Surrogate-model predictions

HfSiO4 [I41/amd], Zn on Hf's site next to a vacancy of O / estimated HSE06 / binding energy Eb for (Zn_Hf-V_O)^0 formed from Zn_Hf^2- + V_O^2+ (energy cost of separating the pair) 2.43 eV